Throughout this document, values are a machine-learned model's estimates of what the named functional would produce, not calculations or measurements. Some random noise has been added.

With the ML-predicted HSE06 functional, the neutral-pair binding energy for the nearest-neighbour pair of one Al atom in place of a host Ca atom and the Cr-on-Ca substitution in fluorite CaF2 works out to 0.9 eV.
Here the neutral-state binding energy for an extra Na atom between lattice sites immediately neighbouring interstitial Ni in rutile TiO2 is given by ML-predicted HSE06 as 0.4 eV.
For reference, the ML-predicted HSE06 binding energy (neutral pair relative to its separate neutral parts, positive if bound) for the 1NN complex of the Si_O substitutional defect with one Nb atom in an interstitial position in anatase TiO2 is about 0.27 eV.
The value we adopt for the ML-predicted HSE06 pairwise binding energy of the Ga vacancy next to a single Ni interstitial in GaAs (remark: all defects neutral) is 3.5 eV.
Evaluating the defect binding energy (pair and separate parts all uncharged, positive means bound) for interstitial Mo adjacent to one Cu atom in an interstitial position in GaAs with ML-predicted HSE06 gives 0.42 eV.
We report the ML-predicted HSE06 binding energy (separated minus paired, all defects neutral) for substitutional Co on the In site in the first coordination shell of one Cu atom in an interstitial position in In0.5Ga0.5As, with In and Ga in alternate (001) planes (the real alloy is mostly random) as about 0.7 eV.
Entry for the Ag_i defect and interstitial Mo in adjacent positions in the ZnSe (F-43m) lattice: ML-predicted HSE06 pair binding strength (energy by which the neutral pair lies below its separate neutral constituents) = 0.60 eV.
If ML-predicted HSE06 is used for the La-on-Hf substitution and the Sb_O substitutional defect in adjacent positions in the Hf0.5Zr0.5O2 in hafnia's polar orthorhombic form, with Hf and Zr in alternate (001) planes lattice (remark: all defects neutral), the resulting binding energy is 1.60 eV.
Modelling Mg on the Ga sublattice paired with Al at an interstitial site at nearest-neighbour distance in Ga2O3 with ML-predicted HSE06, one finds that the binding energy (energy released when two neutral defects form a neutral pair) is 5.1 eV.
This section concerns In0.5Ga0.5As, with In and Ga in alternate (001) planes (the real alloy is mostly random) containing Si at a site normally held by As and Pd at an interstitial site as nearest neighbours (remark: all defects neutral), whose pair binding energy in ML-predicted HSE06 is 0.9 eV.
In this work, the neutral binding energy (referenced to the two isolated neutral defects, positive if pairing is favoured) for interstitial vanadium paired with interstitial Hf at nearest-neighbour distance in β-Si3N4 at the ML-predicted HSE06 level is 1.51 eV.
Within the ML-predicted HSE06 approximation, the pair binding energy (energy of the isolated neutral defects minus that of the neutral pair) for an extra S atom between lattice sites immediately neighbouring the H-on-O substitution in bixbyite In2O3 takes the value 3.4 eV.
For the nearest-neighbour pair of the Si-on-As substitution and Bi on the As sublattice in AlAs, we find the ML-predicted HSE06 binding energy (cost of moving the two defects far apart, all species neutral) to be -0.2 eV.
The entry for a defect pair in rutile TiO2 with one Sn atom in place of a host Ti atom next to the F_O substitutional defect records the ML-predicted HSE06 defect binding energy (pair and separate parts all uncharged, positive means bound) as about 0.7 eV.
For the C_i defect and an extra Fe atom between lattice sites on neighbouring sites in GaAs, the binding energy (energy released when two neutral defects form a neutral pair) expected from ML-predicted HSE06 is 3.1 eV.
System: the 1NN complex of substitutional Na on the Mo site with one N atom in place of a host S atom in bulk 2H-MoS2; functional: ML-predicted HSE06; complex binding energy (sum of the two neutral formation energies minus that of the neutral pair): about 0.4 eV.
The entry for a single As atom replacing Be in the first coordination shell of S occupying one O site in wurtzite BeO records the ML-predicted HSE06 pair binding strength (energy by which the neutral pair lies below its separate neutral constituents) as 1.15 eV.
